a-Al₁₅.₃In₁₂Nb₉.₁O₆₃.₆ was studied in ML-r²SCAN (remark: a learned potential made the glass), where its zero-frequency dielectric constant equals 14.6.
Within ML-r²SCAN, a-Ba₁₉.₉Al₈.₇Hf₇Si₅.₈O₅₈.₆ (remark: a learned potential made the glass) is found to have a zero-frequency dielectric constant of 12.7.
Within ML-r²SCAN, a-Hf–Ba–O–N (34.4 at.% Hf, 4.2 at.% Ba, 38 at.% O and 23.3 at.% N) (remark: a learned potential made the glass) is found to have a zero-frequency dielectric constant of 21.5.
a-Sn₂₃.₃In₄.₇Hf₃W₂.₃O₆₆.₇ was studied in ML-r²SCAN (remark: a learned potential made the glass), where its zero-frequency dielectric constant equals 15.3.
a-Hf–Al–La–O–N (18.3 at.% Hf, 17.9 at.% Al, 1.9 at.% La, 52.5 at.% O and 9.3 at.% N) was studied in ML-r²SCAN (remark: a learned potential made the glass), where its zero-frequency dielectric constant equals 15.7.
a-Ca₃₉Zn₁₁O₅₀ was studied in ML-r²SCAN (remark: a learned potential made the glass), where its zero-frequency dielectric constant equals 13.6.
Within ML-r²SCAN, a-Te₁₇.₆Ta₁₁.₆Ti₂.₂O₆₈.₆ (remark: a learned potential made the glass) is found to have a zero-frequency dielectric constant of 22.0.
Within ML-r²SCAN, a-In₁₉.₆Zn₁₀Sn₇.₆Zr₂.₈O₆₀.₁ (remark: a learned potential made the glass) is found to have a zero-frequency dielectric constant of 16.1.
Within ML-r²SCAN, a-Si₂₄.₁Mg₇.₉Ti₄O₆₄ (remark: a learned potential made the glass) is found to have a zero-frequency dielectric constant of 6.10.
amorphous In33Sn29Al19Zn19 oxide was studied in ML-r²SCAN (remark: a learned potential made the glass), where its zero-frequency dielectric constant equals 14.1.
a-P₂₀.₁B₈.₂Zr₃.₁O₆₈.₇ was studied in ML-r²SCAN (remark: a learned potential made the glass), where its zero-frequency dielectric constant equals 5.57.
a-Al₃₂Lu₈O₆₀ was studied in ML-r²SCAN (remark: a learned potential made the glass), where its zero-frequency dielectric constant equals 9.7.
Within ML-r²SCAN, a-Al–Mg–Si–Zr–O–N (13.9 at.% Al, 13 at.% Mg, 12.5 at.% Si, 7 at.% Zr, 15 at.% O and 38.6 at.% N) (remark: a learned potential made the glass) is found to have a zero-frequency dielectric constant of 12.7.
Within ML-r²SCAN, a-Nb₂₅.₄La₂.₇Sc₁.₈O₇₀.₁ (remark: a learned potential made the glass) is found to have a zero-frequency dielectric constant of 23.4.
a-SiN₁.₁₂₈ (2.320 g/cm3) was studied in ML-r²SCAN (remark: a learned potential made the glass), where its zero-frequency dielectric constant equals 7.9.
a-Ge₂₀.₉Li₁₅.₁Y₅.₉O₅₈.₂ was studied in ML-r²SCAN (remark: a learned potential made the glass), where its zero-frequency dielectric constant equals 10.0.
Within ML-r²SCAN, amorphous Pb53Te35Ba12 oxide (remark: a learned potential made the glass) is found to have a zero-frequency dielectric constant of 17.3.
Within ML-r²SCAN, a-La–W–O–N (27.2 at.% La, 9.1 at.% W, 54.8 at.% O and 8.9 at.% N) (remark: a learned potential made the glass) is found to have a zero-frequency dielectric constant of 22.7.
amorphous Co66Lu34 oxynitride with 30% N was studied in ML-r²SCAN (remark: a learned potential made the glass), where its zero-frequency dielectric constant equals 16.7.
a-Zn₃₅B₁₀.₉Sr₁.₄O₅₂.₇ was studied in ML-r²SCAN (remark: a learned potential made the glass), where its zero-frequency dielectric constant equals 10.6.
a-Si–Al–O–N (21.3 at.% Si, 19.7 at.% Al, 33.1 at.% O and 26 at.% N) was studied in ML-r²SCAN (remark: a learned potential made the glass), where its zero-frequency dielectric constant equals 8.0.
Within ML-r²SCAN, a-Zr₂₁Ti₉.₅Al₃.₄O₆₆.₁ (remark: a learned potential made the glass) is found to have a zero-frequency dielectric constant of 23.4.
Within ML-r²SCAN, a-Al₂₂.₃Hf₁₁.₉Sr₄.₂O₆₁.₅ (remark: a learned potential made the glass) is found to have a zero-frequency dielectric constant of 12.1.
Within ML-r²SCAN, a-Al–Zn–O–N (30.6 at.% Al, 15.1 at.% Zn, 41.3 at.% O and 13.1 at.% N) (remark: a learned potential made the glass) is found to have a zero-frequency dielectric constant of 10.0.
a-GeAsSe (atomic ratio Ge:As:Se = 26:2:72) was studied in ML-r²SCAN (remark: a learned potential made the glass), where its zero-frequency dielectric constant equals 7.8.
a-Al₃₃.₆Y₆.₄O₆₀ was studied in ML-r²SCAN (remark: a learned potential made the glass), where its zero-frequency dielectric constant equals 10.1.
a-Hf₁₉.₂La₁₃.₇Pb₄.₁O₆₃ was studied in ML-r²SCAN (remark: a learned potential made the glass), where its zero-frequency dielectric constant equals 22.4.
Within ML-r²SCAN, a-Ti₂₃.₈W₇.₁O₆₉ (remark: a learned potential made the glass) is found to have a zero-frequency dielectric constant of 24.1.
Within ML-r²SCAN, a-Hf₁₇.₃Ta₉.₈La₅.₅O₆₇.₄ (remark: a learned potential made the glass) is found to have a zero-frequency dielectric constant of 20.0.
Within ML-r²SCAN, a-GeSiAsSb (atomic ratio Ge:Si:As:Sb = 19:16:43:22) (remark: a learned potential made the glass) is found to have a zero-frequency dielectric constant of 21.2.
a-B₃₂.₈Y₇.₂O₆₀ was studied in ML-r²SCAN (remark: a learned potential made the glass), where its zero-frequency dielectric constant equals 6.45.
amorphous H57Sr28C15 at 2.086 g/cm³ was studied in ML-r²SCAN (remark: a learned potential made the glass), where its zero-frequency dielectric constant equals 11.4.